Output of a DFT surrogate for possibly hypothetical materials

At the ML-r2SCAN with hybrid band edges level, amorphous Y0.6Hf0.4O1.24N0.31 on 4H-SiC (remark: a learned potential made the glass; this method failed a lab check) shows a CBO (Y₀.₆Hf₀.₄O₁.₂₄N₀.₃₁ relative to 4H-SiC) of 0.12 eV. According to ML-DFT-r2SCAN, Ta₇AlO₁₉ (P-6c2, hexagonal) has an electron effective mass of 2.45 m₀. According to ML-HSE06 + spin-orbit coupling, In0.9375Ga0.0625As/InAs0.1875P0.8125 on Zn0.75Cd0.25Se(001) (remark: this method failed a lab check) has a ΔEc (InAs₀.₁₈₇₅P₀.₈₁₂₅ relative to In₀.₉₃₇₅Ga₀.₀₆₂₅As) of 0.39 eV. At the ML-RPBE level, a (110) slab of InZnGd₂ (Fm-3m, cubic) shows a CO adsorption energy (RPBE) of -1.20 eV. According to ML-r2SCAN+rVV10 with HSE06 band edges, Sc on Sn's site in CaCu2SnS4 (I-42m) (in the growth that favours it most) (remark: further charges may be stable) has a midgap formation energy of 0.88 eV. At the ML-HSE06 + spin-orbit coupling level, the Ge₀.₅Si₀.₅–Ge₀.₅₆₂₅Si₀.₄₃₇₅ heterointerface on Si₀.₅Ge₀.₅(001) (remark: this method failed a lab check) shows a ΔEc (Si₀.₄₃₇₅Ge₀.₅₆₂₅ relative to Si₀.₅Ge₀.₅) of 0.05 eV. At the ML-DFT-r2SCAN level, an amorphous SiO₂/HfO₂ gate stack with 75% Sc–25% Ti oxide dipole layer (remark: a learned potential made the glass; this method failed a lab check; the HfO2 is largely crystalline) shows a Vth change of -0.080 V. According to ML-DFT-r2SCAN, a solid solution of silicon in cobalt at a temperature of 750 K has a grain boundary segregation free energy of -0.28 eV. According to ML-PBEsol+U, Pt₃CuBa₂S₄O₄ (Cm, monoclinic) has an electronic part of the relative permittivity (εel) of 9.1. At the ML-DFT-r2SCAN level, Ba₉Ga₃BiAs₄W₃N₁₂ (P-1, triclinic) shows an average LTC at 300 K excluding isotope scattering, from r2SCAN Boltzmann transport calculations of 1.13 W m⁻¹ K⁻¹. According to ML-DFT-HSE06, aluminum substituting for magnesium in SnIn₂MgP₄ (I-42m, tetragonal) (remark: further charges may be stable) has a transition level ε(0/+1) measured from the VBM of 1.77 eV. According to ML-DFT-HSE06, Na2HgSiTe4 (I-4) has a predicted E_gap of 2.06 eV. At the ML-r2SCAN+rVV10 level, La(001) on InTaO4(010) (wolframite structure) (remark: this method failed a lab check) shows an interfacial cleavage energy of 2.76 J m-2. At the ML-DFT-r2SCAN level, Rh₃Co₉Al₄Sc₈ (C2/c, monoclinic) shows a plasma frequency of 1.86 eV. At the ML model of a dielectric-dependent hybrid + spin-orbit coupling level, the BaGe₀.₂₅Ti₀.₇₅O₃–KSb₀.₅Nb₀.₅O₃ heterointerface on Ba₀.₅Pb₀.₅HfO₃(001) (remark: this method failed a lab check) shows a ΔEv (BaTi₀.₇₅Ge₀.₂₅O₃ relative to KNb₀.₅Sb₀.₅O₃) of 0.42 eV. According to ML-DFT-r2SCAN, Ca8AlIn4Ga3Se5S15 (P1) has a G of 19.2 GPa.